These calculated values have been blurred a little, so none is exact

[approximate HSE06] monoclinic HfO2 [P21/c], barium replacing a hafnium atom next to a Si_Hf substitution (remark: the host may rearrange around Ba_Hf–Si_Hf(0); the host may rearrange around Ba_Hf(0)): binding energy (positive if they attract) (Ba_Hf(0) + Si_Hf(0) → Ba_Hf–Si_Hf(0)) = 2.16 eV
[approximate HSE06] monoclinic ZrO2 [P21/c], vacancy of O next to a vacancy of Zr (remark: the host may rearrange around v_O–v_Zr(+2); a lower state of v_O–v_Zr(+2) may be missing; the host may rearrange around v_O–v_Zr(+1)): position of the +2/+1 level above the VBM = 1.3 eV
[approximate HSE06] cubic diamond (C), As_C substitutional defect immediately neighbouring substitutional Be on the C site: fixed-charge binding energy (q = +1) = 3.23 eV
[approximate r2SCAN] Ru [P63/mmc], vacancy-assisted Ni on Ru sites (with V_Ru), hcp: activation energy for migration (in all three dimensions) = 2.11 eV
[approximate HSE06] β-Ga2O3, single H interstitial as a nearest neighbour of Ge substituting for Ga: binding energy in the neutral charge state = 0.47 eV
[approximate HSE06] zinc-blende GaAs, As on Ga's site next to C on As's site: binding energy associated with As_Ga(+2) + C_As(-1) → As_Ga–C_As(+1) = 0.91 eV
[approximate r2SCAN] BAs [F-43m], Ge migration by the interstitial mechanism, zinc-blende, charge 0: migration barrier (in all three dimensions) = 2.09 eV
[approximate r2SCAN] anatase TiO2, -4 state of Ge_Ti–V_Ti pair (remark: The r2SCAN search in 96 sites also met a path whose top is at only about 2.0 eV): migration barrier (within the (1 0 -1) plane) = 2.35 eV
[approximate HSE06] wurtzite AlN, nearest-neighbor pair of S in place of one N atom and a S_N substitution: 0/-1 ionization level above the VBM = 5.93 eV
[approximate HSE06] HfZrO4 [Pc], Al_Hf substitution paired with substitutional Mg on the Hf sublattice, an ordered alloy (remark: the host may rearrange around Al_Hf–Mg_Hf(+1); a lower state of Al_Hf–Mg_Hf(+1) may be missing; the host may rearrange around Al_Hf–Mg_Hf(0)): transition level for +1/0 relative to the VBM = 1.08 eV
[approximate HSE06] ZnSe [F-43m], interstitial Ti atom in the +1 charge state, zinc-blende, unpaired electrons: 3 (remark: The search reached its limit of time before it had tried every likely hop, so a lower path is likelier than usual; If the spin changes on the way, to 1 unpaired electrons, the barrier in r2SCAN could be as low as 1.28 eV): migration barrier (in all three dimensions) = 1.95 eV
[approximate HSE06] zinc-blende SiGe, Sb_Si substitution beside substitutional P on the Si sublattice, an ordered alloy (remark: P_Si(+1) can rearrange into a lower defect): neutral-state association energy = -0.12 eV
[approximate r2SCAN] Y2O3 [Ia-3], As migration by the interstitial mechanism, bixbyite, charge +3: long-range migration barrier (in all three dimensions) = 2.25 eV
[approximate HSE06] α-quartz SiO2, Hf_Si-O_i complex (remark: Hf_Si–O_i(+1) is lower with its parts further apart): ε(+2/+1) − E_V = 1.15 eV
[approximate HSE06] wurtzite GaN [P63mc], complex of substitutional P on the N site and the F interstitial at nearest-neighbour separation (remark: F_i can rearrange into a lower defect): reaction energy gain for P_N(0) + F_i(-1) → P_N–F_i(-1) = 0.12 eV
[approximate HSE06] bulk 2H-WS2, Ta on W's site next to a vacancy of W (remark: Ta_W–v_W(-3) may not be converged): charge-conserving binding energy for Ta_W(-1) + v_W(-2) → Ta_W–v_W(-3) = -0.46 eV
[approximate r2SCAN] tetragonal SrTiO3, Cl atom at an interstitial site in the +1 charge state: migration energy (in all three dimensions) = 1.19 eV
[approximate r2SCAN] SnO2 [P42/mnm], interstitially diffusing Sb, q = +3, rutile: activation energy for migration (along [1 -1 0]) = 1.33 eV
[approximate HSE06] diamond cubic Si [Fd-3m], P in place of one Si atom next to an extra, interstitial H atom: binding energy (positive if they attract) (Fermi level at mid-gap) = 0.97 eV
[approximate HSE06] cubic GaP, complex of a N atom occupying a P site and a vacant P site (remark: N_P–v_P can rearrange into a lower defect; v_P can rearrange into a lower defect): binding energy (positive if they attract) (N_P(0) + v_P(-1) → N_P–v_P(-1)) = 0.12 eV
[approximate HSE06] cuprite (Cu2O), nearest-neighbour pair of a vacant O site and a single O vacancy: transition level below conduction band (0/-1) = 0.25 eV
[approximate HSE06] alpha-Al2O3 [R-3c], Hf_Al-H_i pair: pair binding energy at total charge -1 = 1.39 eV
[approximate HSE06] quartz-type GeO2, nearest-neighbor pair of Si substituting for Ge and P in place of one Ge atom: binding energy of the pair in charge state +1 = 0.06 eV
[approximate HSE06] wurtzite BeO, single F atom replacing O adjacent to a vacancy on the O sublattice: transition level above valence band (+3/+1) = 3.71 eV
[approximate HSE06] zinc-blende InP, single Se atom replacing P as a nearest neighbour of the V_P defect (remark: the host may rearrange around Se_P–v_P(0)): binding energy of the 0 complex = 0.38 eV
[approximate HSE06] bulk hexagonal BN, O on N's site: CBM-referenced depth of ε(0/-1) = -0.29 eV
[approximate HSE06] ZrSiO4 [I41/amd], migration of interstitial Sn, zircon-type, charge 0: energy barrier for diffusion (excluding formation) (along [0 0 1]) = 0.79 eV
[approximate HSE06] HfSiO4, mobile interstitial Ti, q = +4, zircon-type (remark: r2SCAN's barrier changed by +0.55 eV from the smaller supercell to the larger, so it may not be converged in the cell's size): diffusion barrier (along [0 0 1]) = 1.89 eV
[approximate r2SCAN] bulk 2H-WSe2, F(i), q = -1 (remark: r2SCAN's barrier changed by -0.10 eV from the smaller supercell to the larger, so it may not be converged in the cell's size): migration energy (within the (0 0 1) plane) = 1.47 eV
[approximate HSE06] 4H-SiC, B substituting for C adjacent to Si at a site normally held by C: position of the +1/0 level above the VBM = 1.12 eV
[approximate HSE06] diamond-cubic Ge [Fd-3m], C on Ge's site next to S on Ge's site: binding energy with the Fermi level at the conduction band's bottom = 1 eV
[approximate HSE06] molybdenite (MoS2) [P63/mmc], nearest-neighbour configuration of the S monovacancy and a vacancy on the S sublattice (remark: v_S–v_S(-3) has its parts in two layers; v_S–v_S(-4) has its parts in two layers; v_S–v_S(-4) may not be converged; at or just beyond a band edge in HSE06): thermodynamic -3/-4 level above the valence band = 1.69 eV